Estimates for ideal, clean interfaces

GdAlO₃(100) (Pnma) with a LaNi₂(100) (Fd3̄m) overlayer
functional: ML-predicted r²SCAN+rVV10
remark: this method failed a lab check: work of separation
work of separation: 1.8 J/m²

ScAlO₃(100) (Pnma) with a W(110) (Pm3̄n) overlayer
functional: ML-predicted r²SCAN+rVV10
remark: this method failed a lab check: work of separation
work of separation: 2.6 J/m²

NiSi(001) (Pnma) with a TbHg(100) (Pm3̄m) overlayer
functional: ML-predicted r²SCAN+rVV10
work of separation: 3.5 J/m²

RbLaSe₂(101̄4) (R3̄m) with a Ba₂PCl(101̄4) (R3̄m) overlayer
functional: ML-predicted r²SCAN+rVV10
work of separation: 1 J/m²